Nb8SrO14 (Pbam) (for T = 300 K) was studied in ML-r2SCAN meta-GGA, where its isotopically pure lattice thermal conductivity equals 3.6 W/(m·K).